A fitted model's guesses.

Calculations on strontium tetrafluoroborate (C2/m) with ML-hybrid DFT (HSE06) yield an estimated energy gap of 10.32 eV.
With ML-r2SCAN on a learned potential's paths, we obtain for Er(i) diffusion in ErV2N (P63/mmc) (path: the easiest) an activation barrier for hopping of 0.72 eV.
Calculations on amorphous Al47Hf29Nb17Si7 oxide with ML-r2SCAN with HSE06's shift (remark: a learned potential made the glass; this method failed a lab check) yield an estimated band gap energy by the Tauc method of 4.48 eV.
Calculations on Hf3Mn on amorphous SiO2 with ML-DFT (r2SCAN) (remark: a learned potential made the glass; this method failed a lab check) yield a Φ_m,eff of 3.67 eV.
With ML-r2SCAN+rVV10, we obtain for SrMgAs4S8 (C2221) an ε(0) of 15.2.
With ML-r2SCAN, from the Fermi surface, we obtain for Ba3AlZn4RuPt2 (P1) a mean plasma frequency of 2.68 eV.
Calculations on a (20-1)-oriented Y2C3Te surface (C2/m) with ML-r2SCAN+rVV10 yield a surface formation energy of 0.61 J/m².
Calculations on TcAlSi (P4/nmm) with ML-DFT (r2SCAN) yield an E_f of -0.64 eV per atom.